ML-DFT (r2SCAN) gives the (10-12) surface plane of V<sub>3</sub>Sb<sub>4</sub> (space group P6<sub>3</sub>/mmc) a surface energy of 0.9 J/m2.

ML-DFT (r2SCAN) predicts that TiIrGe (space group Pnma) has a formation energy of -0.8 eV/atom.

an ML model of a learned potential gives amorphous (MgO)<sub>0.558</sub>(SiO<sub>2</sub>)<sub>0.279</sub>(Al<sub>2</sub>O<sub>3</sub>)<sub>0.093</sub>(Ta<sub>2</sub>O<sub>5</sub>)<sub>0.07</sub> a density of 3.7 g/cm³.

ML-hybrid DFT (HSE06) gives Ho on Y's site in Y3O4Br (space group Cmcm) (remark: further charges may be stable; 4f levels left out) a transition level above valence band (0/-1) of 5.9 eV.

ML-DFT (r2SCAN) gives Na<sub>4</sub>AlNH<sub>4</sub> (space group R3m) an electronic permittivity by r2SCAN of 3.1.

ML-r2SCAN+D3 predicts that amorphous As<sub>21</sub>Te<sub>79</sub> (at.%) (remark: a learned potential made the glass) has a formation energy of 0.1 eV/atom.

ML-r2SCAN+rVV10 with HSE06 band edges predicts that Im-3m W(110) on P6<sub>3</sub>mc CdS(10-10) (remark: this method failed a lab check) has an electron barrier of 0.1 eV.

an ML model of the study of a defect (r2SCAN, against HSE06's band edges) predicts that N on O's site in NaK7U2O10 (space group P1) (remark: further charges may be stable) has a defect's formation energy in mid-gap, under the growth that favours it of 2.9 eV.

ML-hybrid DFT (HSE06) gives a lithium-on-tin substitution in Sn<sub>3</sub>ZrO<sub>8</sub> (space group I-42m) (remark: further charges may be stable) a transition level above valence band (0/-1) of 1.4 eV.

ML-r2SCAN with hybrid band edges predicts that a-SrTiO<sub>3</sub> on top of GaN (remark: a learned potential made the glass; this method failed a lab check) has an electron barrier of 1.7 eV.

ML-DFT (r2SCAN) predicts that ordered BaAl<sub>0.5</sub>Ga<sub>0.5</sub>Rh (space group P2<sub>1</sub>3) has a formation energy of -0.6 eV/atom.

ML-r2SCAN+U gives NiFe<sub>3</sub>O<sub>5</sub>F (space group P2<sub>1</sub>) (remark: without LO-TO splitting) a highest zone-center phonon frequency of 701 cm-1.